# Predictions of a model fitted to DFT for real and hypothetical materials

* Ca₅La in Cmmm, no. 65: ML-r2SCAN lowest plasmon frequency 6.5 eV
* KBr (100) on top of SnSe (100) [Pnma]: ML-r2SCAN+rVV10 shortest interfacial contact distance 3.48 angstrom